Output of a DFT surrogate (not calculations)

Compound & Space group & Theory & Hole eff. mass (ab plane) [m_0] \\
\hline
Cd2 Cl5 Cs3 I2 & I4/mmm, No. 139 & ML-r2SCAN+rVV10 & 1.5 \\
Ce(CS3)2 & I41/amd & ML-r²SCAN & 2.0 \\
Cl4 Na10 O3 & I4/mmm, No. 139 & ML-r²SCAN & 4 \\
Ag1 Cl6 K1 Sn2 & I4$_1$/a, No. 88 & ML-r2SCAN+rVV10 & 3.1 \\
NaLiZrBr6 & P-31c & ML-r2SCAN+rVV10 & 6 \\
Cu1 N1 O1 Ti1 & R3m, No. 160 & ML-r²SCAN & 0.7 \\
GdFeF6 & R-3 & ML-r2SCAN+U & 12 \\
Cl1 H1 Na2 S1 & P4/nmm, No. 129 & ML-r2SCAN+rVV10 & 1.6 \\